Surrogate-model predictions

a bcc Li(111)/cubic YB6(111) junction was studied in ML-predicted r²SCAN+rVV10, where its separation work equals 1.4 J/m2.